Rough figures, taken from calculations and perturbed at random

When a complex of S on the P site and interstitial H in zinc-blende GaP is calculated with approximate HSE06, the binding energy (positive if they attract) (Fermi level at mid-gap) is 0.54 eV.
When a nearest-neighbor pair of F on the O site and C replacing an O atom in HfZrO4 (space group Pc) (an ordered alloy) is calculated with approximate HSE06, the binding energy (positive if they attract) (C_O(+2) + F_O(+1) → C_O–F_O(+3)) is -0.21 eV.
We ran approximate HSE06 on a complex of a Ge_Si substitution and an O_i interstitial in α-quartz SiO2 and found that its transition level above valence band (+1/0) is 0.5 eV.
We ran approximate HSE06 on substitutional Al on the B sublattice paired with a missing B atom in hexagonal BN (remark: Al_B–v_B(-2) has rearranged away from the named sites; v_B can rearrange into a lower defect) and found that its charge-conserving binding energy for Al_B(0) + v_B(-2) → Al_B–v_B(-2) is 1.89 eV.
We ran approximate HSE06 on sulfur in place of one nitrogen atom beside a F_N substitution in wurtzite GaN (space group P63mc) and found that its binding energy in the neutral charge state is 0.88 eV.
We ran approximate HSE06 on Al at a Ge site paired with a H interstitial in tetragonal GeO2 and found that its stabilization energy of the pair in Al_Ge(-1) + H_i(+1) → Al_Ge–H_i(0) is 0.74 eV.
We ran approximate HSE06 on the Ga_Ti-Nb_Ti complex in rutile TiO2 (remark: sensitive to the host's soft mode) and found that its binding energy (positive if they attract) (Fermi level at the host's own trapped electron's level) is 0.16 eV.
When a nearest-neighbor pair of N on the Te site and a N_Te substitution in ZnTe (space group F-43m) is calculated with approximate HSE06 (remark: the host may rearrange around N_Te–N_Te(+2)), the binding energy (attraction positive) for N_Te(-1) + N_Te(-1) + 4 h⁺ → N_Te–N_Te(+2) is 2.69 eV.
We ran approximate HSE06 on the nearest-neighbour configuration of the S-on-O substitution and an extra O atom between lattice sites in baddeleyite-type HfO2 (remark: S_O–O_i(+2) has rearranged away from the named sites; S_O–O_i(0) has rearranged away from the named sites) and found that its +2/0 ionization level above the VBM is 3.23 eV.
We ran approximate r2SCAN on the In interstitial in the +3 charge state in CdTe (zinc-blende) (remark: In r2SCAN a form with the displaced host atom further from the guest, or the host further rearranged, lies up to 0.6 eV below the lowest compact form) and found that its rate-limiting migration barrier (in all three dimensions) is 0.61 eV.
When the As vacancy immediately neighbouring one Mg atom in place of a host Ga atom in ZB GaAs is calculated with approximate HSE06 (remark: v_As can rearrange into a lower defect), the stabilization energy of the pair in Mg_Ga(-1) + v_As(-1) → Mg_Ga–v_As(-2) is 0.15 eV.
When the Cl_O substitutional defect and substitutional Nb on the Zr site side by side in monoclinic ZrO2 (space group P21/c) is calculated with approximate HSE06, the charge-neutral pair binding energy is 1.01 eV.
When a single Zn vacancy next to a single N atom replacing O in InGaZnO4 (space group P2/m) (an ordered alloy) is calculated with approximate HSE06 (remark: N_O–v_Zn(-3) can rearrange into a lower defect; N_O–v_Zn can rearrange into a lower defect; at or just beyond a band edge in HSE06), the transition level above valence band (-2/-3) is 3.39 eV.
We ran approximate HSE06 on the Ge vacancy next to a vacant Si site in SiGe, ordered as zinc blende (the real alloy is random) (remark: v_Ge–v_Si(0) can rearrange into a lower defect; v_Ge–v_Si can rearrange into a lower defect; v_Ge(0) can rearrange into a lower defect) and found that its E_B (neutral) is 1.89 eV.
We ran approximate HSE06 on Ga in place of one Sn atom paired with a Ga atom occupying a Sn site in litharge-type SnO and found that its E(+2/0) − E_VBM is 0.61 eV.
When a P atom occupying a S site next to a missing Mo atom in 2H-MoS2 (space group P63/mmc) is calculated with approximate HSE06 (remark: P_S–v_Mo(0) can rearrange into a lower defect; P_S–v_Mo can rearrange into a lower defect), the binding energy (positive if they attract) (Fermi level at the valence band's top) is 1.64 eV.
When the Li-on-Al substitution next to C on the N sublattice in wurtzite AlN is calculated with approximate HSE06 (remark: C_N–Li_Al(+4) can rearrange into a lower defect; C_N–Li_Al(+4) may not be converged; C_N–Li_Al can rearrange into a lower defect), the binding energy (positive if they attract) (C_N(+3) + Li_Al(+1) → C_N–Li_Al(+4)) is 6.05 eV.
We ran approximate HSE06 on a nearest-neighbor pair of a vacant Ga site and Be replacing a Ga atom in zinc-blende GaSb (space group F-43m) (remark: Be_Ga–v_Ga(-1) may not be converged) and found that its binding energy for E_F pinned at the valence band's top is -0.21 eV.
We ran approximate HSE06 on the C-on-Si substitution next to substitutional B on the Si site in diamond cubic Si (space group Fd-3m) and found that its charge-conserving binding energy for B_Si(-1) + C_Si(0) → B_Si–C_Si(-1) is -0.87 eV.
When a complex of N replacing an O atom and a vacancy on the O site in MgO (space group Fm-3m) is calculated with approximate HSE06, the +1/0 charge-state transition energy above the VBM is 2.94 eV.
We ran approximate HSE06 on the nearest-neighbour configuration of a single P atom replacing Si and one P atom in place of a host Si atom in ZrSiO4 (space group I41/amd) (remark: some electrons of P_Si–P_Si(-4) may be the host's own; P_Si–P_Si(-4) may not be converged) and found that its transition level above valence band (-2/-4) is 6.07 eV.
When the Hf_Ga-V_Ga complex in beta-Ga2O3 is calculated with approximate HSE06 (remark: Hf_Ga–v_Ga can rearrange into a lower defect; v_Ga can rearrange into a lower defect), the pair binding energy at total charge -2 is 1.23 eV.
We ran approximate HSE06 on the interstitial W atom in charge state +6 in Sc2O3 (space group Ia-3) (bixbyite) (remark: r2SCAN's barrier changed by -1.05 eV from the smaller supercell to the larger, so it may not be converged in the cell's size; In r2SCAN a form with the displaced host atom further from the guest, or the host further rearranged, lies up to 1.3 eV below the lowest compact form) and found that its migration energy (in all three dimensions) is 2.43 eV.
When a vacancy left by a missing Zn atom adjacent to a vacant Zn site in zinc-blende ZnS is calculated with approximate HSE06 (remark: v_Zn–v_Zn can rearrange into a lower defect), the transition level for -2/-3 relative to the VBM is 2.19 eV.
We ran approximate r2SCAN on Mn migration by the vacancy mechanism in Au (space group Fm-3m) (fcc, on Au's site, paired with a vacancy of Au) and found that its migration enthalpy (in all three dimensions) is 0.98 eV.
We ran approximate r2SCAN on Co atom at an interstitial site [+2] in CaF2 (fluorite-type, unpaired electrons: 3) (remark: By the program's test, r2SCAN's top is a crossing of two electronic states, and not a smooth saddle) and found that its migration barrier (in all three dimensions) is 2.74 eV.
We ran approximate HSE06 on N at a S site paired with a Nb atom occupying a W site in bulk 2H-WS2 and found that its complex binding energy, N_S(0) + Nb_W(-1) → N_S–Nb_W(-1) is -0.14 eV.
We ran approximate r2SCAN on the interstitial He atom in the 0 charge state in garnet Y3Al5O12 and found that its hopping barrier for long-range diffusion (along [1 -1 1]) is 0.83 eV.
We ran approximate r2SCAN on vacancy-mediated Ga_Zn (V_Zn partner) in charge state -1 in ZnO (space group P63mc) (wurtzite) and found that its kinetic barrier to long-range diffusion (within the (0 0 1) plane) is 1.31 eV.
We ran approximate HSE06 on a nearest-neighbor pair of a Si atom occupying an Al site and C substituting for O in sapphire (Al2O3) and found that its binding energy for C_O(+2) + Si_Al(+1) → C_O–Si_Al(+3) is -0.17 eV.
When the interstitial Ca atom, q = +2 in 3C-SiC is calculated with approximate HSE06, the migration barrier (in all three dimensions) is 1.24 eV.
We ran approximate HSE06 on the Ge_C substitutional defect with an empty C lattice site as its nearest neighbour in cubic diamond (C) and found that its energy gain upon Ge_C(0) + v_C(0) → Ge_C–v_C(0) is 6.13 eV.